Crystal & Symmetry & Theory & Result \\
\hline
Zn4TeSe2S & I-42m & ML-r2SCAN meta-GGA & polaronic hole mass 0.51 mₑ \\
rhombohedral Cu$_3$Zr$_8$N$_{12}$ & R-3m & ML-r2SCAN meta-GGA & energy of the lowest non-ferromagnetic order relative to the ferromagnetic state 2 meV per magnetic atom \\